Note: every value here is a machine-learned estimate of the named method's result; none was calculated or measured. Some random noise has been added.

Our ML-predicted r²SCAN estimate of the interfacial segregation energy for one Cr atom in an interstitial position at the interface of ZrSi2 on Si(110) (remark: an idealized interface) is about -2.1 eV.
Turning to the B_i defect at the interface of La on Si(110) (remark: an idealized interface), the ML-predicted r²SCAN segregation energy (negative when the best interface site is more stable than a site inside the semiconductor) amounts to about -2.9 eV.
ML-predicted r²SCAN interface segregation energy (lowest-energy interface site minus semiconductor bulk site) for the Ga-on-Ge substitution placed at the Hf5Si3-on-Ge(111) interface (remark: an idealized interface): -0.4 eV.
The ML-predicted r²SCAN energy of segregation (dopant at the optimal interface site minus dopant in the semiconductor) for an interstitial Na atom located at the Si(111)/VCoSi boundary (remark: an idealized interface) is -1.40 eV.
For a single Al atom replacing Si at the boundary between Si(001) and a film of Pt5Ga3 (remark: an idealized interface), the ML-predicted r²SCAN segregation energy (best interface site versus semiconductor bulk, negative values favour pile-up) is -1.5 eV.
Here the best-site segregation energy (interface minus semiconductor interior) for interstitial O at the interface that Si(110) forms with PtAl2 (relaxed from COD 9009032) (remark: an idealized interface) is given by ML-predicted r²SCAN as -0.7 eV.
System: the SrSi/Si(110) interface with Bi occupying one Si site (remark: an idealized interface); functional: ML-predicted r²SCAN; energy of segregation (dopant at the optimal interface site minus dopant in the semiconductor): about -1.8 eV.
The value we adopt for the ML-predicted r²SCAN best-site segregation energy of one Na atom in an interstitial position located at the Ge(001)/amorphous Al2Si2O7 boundary (remark: an idealized interface; a learned potential made the glass) is about -4.4 eV.
Applied to an extra Na atom between lattice sites at the buried interface of Mo3Si (A15)-covered SiGe(110) (remark: an idealized interface), ML-predicted r²SCAN gives the segregation energy as -0.93 eV.
The value we adopt for the ML-predicted r²SCAN segregation energy per dopant atom of Cr at an interstitial site at the boundary between Si(111) and a film of ScNi2Ga (remark: an idealized interface) is about -2.6 eV.
The table lists the ML-predicted r²SCAN segregation energy (minimum dopant energy over interface sites minus its energy within the semiconductor) for one Be atom in place of a host Si atom at an interface site in the YGe/Si(111) stack (remark: an idealized interface) as about -1.7 eV.
Our ML-predicted r²SCAN estimate of the minimum segregation energy (interface minus semiconductor interior, at the most favourable site) for a single S interstitial at the buried interface of VCoSi-covered SiGe(110) (remark: an idealized interface) is -2.9 eV.
We report the ML-predicted r²SCAN interfacial segregation energy for the Pd_i defect where BaSi6 meets Si(001) (remark: an idealized interface) as about -1.7 eV.
The ML-predicted r²SCAN result for the minimum segregation energy (interface minus semiconductor interior, at the most favourable site) of C at a site normally held by Si sitting between the Rh2Sb film and the Si(001) surface (remark: an idealized interface) is -0.6 eV.
The table lists the ML-predicted r²SCAN bulk-to-interface segregation energy for Zn substituting for Si at the amorphous Zr0.9Al0.1O1.95/Si(001) interface (remark: an idealized interface; a learned potential made the glass) as 0.02 eV.
Evaluating the dopant segregation energy for the LaGe/Si(001) heterointerface hosting one Sc atom in an interstitial position (remark: an idealized interface) with ML-predicted r²SCAN gives about -1.5 eV.
